Estimated by a model fitted to DFT

At the ML-HSE06 level, the complex formed by a Li interstitial and Sc replacing Si in 4H-carborundum (space group P6_3mc) shows an association energy ((Sc_Si-Li_i)⁺¹ formed from Sc_Si⁰ + Li_i⁺¹, energy cost of separating the pair) of 0.65 eV.